Neural-network predictions for possibly hypothetical materials:

When RhV2Nb3 (Pm) is calculated with ML-r²SCAN+rVV10, the formation energy is -0.18 eV per atom.
We ran ML-r²SCAN+rVV10 on amorphous Nb47W29Ti24 oxide (remark: a learned potential made the glass) and found that its Young's modulus is 56 GPa.
We ran ML-HSE06 with spin–orbit coupling on the Ga0.375Al0.625As–Mg0.5Cd0.5S heterointerface, strained to GaAs (001) (remark: this method failed a lab check) and found that its electron barrier from the first layer into the second is -0.58 eV.
We ran ML-r²SCAN+rVV10 on monolayer SnSe in contact with Ta2Se and found that its unrelaxed work of separation is 0.38 J/m².